| formula | functional | remark | work of separation [J/m²] |
|---|---|---|---|
| orthorhombic ScAlN2 (100) [wurtzite (11-20)]/orthorhombic BaSiN2 (010) interface | ML-r²SCAN+rVV10 | this method failed a lab check | 0.9 |
| cubic ZnS (110)/tetragonal ScVO4 (101) interface | ML-r²SCAN+rVV10 | this method failed a lab check | 0.6 |
| tetragonal In (101)/tetragonal IrO2 (100) interface | ML-r²SCAN+rVV10 | this method failed a lab check | 2.4 |
| cubic LaTe (100)/rhombohedral CaCN2 (01-12) interface | ML-r²SCAN+rVV10 | this method failed a lab check | 0.5 |
| cubic FeRh (110)/monoclinic HfSe3 (001) interface | ML-r²SCAN+rVV10 | this method failed a lab check | 1.5 |
| tetragonal HgCdTe2 (100) [zincblende (110)]/cubic PbTe (110) interface | ML-r²SCAN+rVV10 | this method failed a lab check | 0.6 |
| tetragonal LaOCl (001)/rhombohedral La2GeI2 (0001) interface | ML-r²SCAN+rVV10 | this method failed a lab check | 0.2 |
| orthorhombic TlAgTe (001)/cubic BaSnO3 (100) interface | ML-r²SCAN+rVV10 | this method failed a lab check | 0.9 |
| tetragonal MgGeAs2 (100)/tetragonal CuAlS2 (101) interface | ML-r²SCAN+rVV10 | this method failed a lab check | 0.9 |
| cubic Ta (110)/triclinic HfZrO4 (101) [baddeleyite (-101)] interface, coincidence cell 3 | ML-r²SCAN+rVV10 | this method failed a lab check | 2.2 |
| rhombohedral BaGeF6 (10-10)/orthorhombic AlInN2 (010) [wurtzite (10-10)] interface | ML-r²SCAN+rVV10 | this method failed a lab check | 0.7 |
| Pna21 CdP2(100) on Fm-3m HfO2(110) | ML-r²SCAN+rVV10 | this method failed a lab check | 0.9 |
| cubic SrTe (100)/cubic InSb (110) interface | ML-r²SCAN+rVV10 | this method failed a lab check | 0.3 |
| Fm-3m SrF2(110) on P-3m1 Nd2O3(0001) | ML-r²SCAN+rVV10 | this method failed a lab check | 0.9 |
| rhombohedral Ni3S2 (01-12)/SiO2 (110) (I-42d) interface | ML-r²SCAN+rVV10 | this method failed a lab check | 1.3 |
| cubic Co2MnGe (111)/hexagonal WC (11-20) interface, coincidence cell 2 | ML-r²SCAN+rVV10 | this method failed a lab check | 5.3 |
| R-3m GeSb2Te4(0001) on I4/mmm Pa(110) | ML-r²SCAN+rVV10 | this method failed a lab check | 1.7 |
| P63/mmc V2AlC(0001) on Cmcm CaPtO3(110) | ML-r²SCAN+rVV10 | this method failed a lab check | 5.7 |
| P4/mmm TiAl(101) on Cmc21 BaMgF4(010) | ML-r²SCAN+rVV10 | this method failed a lab check | 0.6 |
| orthorhombic PtSi (011)/trigonal SiO2 (10-10) interface | ML-r²SCAN+rVV10 | this method failed a lab check | 2.4 |
| hexagonal Ti2AlN (0001)/cubic BaSe (110) interface | ML-r²SCAN+rVV10 | this method failed a lab check | 1.4 |
| tetragonal NbPd3 (001)/tetragonal Mo2B (001) interface | ML-r²SCAN+rVV10 | this method failed a lab check | 5.5 |
| cubic Pt (100)/hexagonal CdS (10-10) interface, coincidence cell 4 | ML-r²SCAN+rVV10 | this method failed a lab check | 1.9 |
| tetragonal Cu2HgSiTe4 (001)/monoclinic HfO2 (10-1) interface | ML-r²SCAN+rVV10 | this method failed a lab check | 0.7 |
| P63/mmc Mg(0001) on Pm-3m SrTiO3(110) | ML-r²SCAN+rVV10 | this method failed a lab check | 1.2 |
| cubic ScPd3 (110)/cubic Si (111) interface, coincidence cell 4 | ML-r²SCAN+rVV10 | this method failed a lab check | 3.6 |
| orthorhombic AlInN2 (100) [wurtzite (11-20)]/orthorhombic BaMgF4 (010) interface | ML-r²SCAN+rVV10 | this method failed a lab check | 1.1 |
| hexagonal Zr (10-11)/tetragonal Ba3SiO5 (112) interface | ML-r²SCAN+rVV10 | this method failed a lab check | 1.2 |
| R-3m Bi(0001) on Fm-3m ZrN(100) | ML-r²SCAN+rVV10 | this method failed a lab check | 0.9 |
| cubic NaBr (100)/tetragonal SrWO4 (001) interface | ML-r²SCAN+rVV10 | this method failed a lab check | 0.6 |
| hexagonal ZrB2 (10-11)/cubic SiC2N4 (100) interface | ML-r²SCAN+rVV10 | this method failed a lab check | 1.7 |
| orthorhombic Ti3B4 (001)/tetragonal Pr2O2Te (101) interface | ML-r²SCAN+rVV10 | this method failed a lab check | 1.2 |